Estimated by a model fitted to DFT

ML-predicted r2SCAN+rVV10 gives PbTe(100) covered by Cs<sub>2</sub>S(100) a work of interfacial separation of 0.29 J/m2.
ML-predicted r2SCAN+rVV10 predicts that AgInO<sub>2</sub>(01-12) covered by Mo<sub>3</sub>Si(110) (remark: this method failed a lab check: work of separation) has a work of interfacial separation of 2.71 J/m2.
ML-predicted r2SCAN+rVV10 predicts that AuSn(0001) covered by Fe<sub>2</sub>B(211) has a work of interfacial separation of 2.7 J/m2.
ML-predicted r2SCAN+rVV10 gives CdTe(100) covered by LaS(100) (remark: this method failed a lab check: work of separation) a work of interfacial separation of 0.88 J/m2.
ML-predicted r2SCAN+rVV10 gives Fd-3m ZnAl2O4(100) on Fm-3m GeTe(100) a work of interfacial separation of 1.26 J/m2.
ML-predicted r2SCAN+rVV10 predicts that P41212 Ti5Si4(101) on P6422 TaSi2(10-10) has a work of interfacial separation of 3.7 J/m2.
ML-predicted r2SCAN+rVV10 gives B<sub>6</sub>O(10-11) covered by TiIr<sub>3</sub>(100) (remark: this method failed a lab check: work of separation) a work of interfacial separation of 4.11 J/m2.
ML-predicted r2SCAN+rVV10 predicts that Na<sub>2</sub>Se(111) covered by Lu(0001) (remark: this method failed a lab check: work of separation) has a work of interfacial separation of 0.59 J/m2.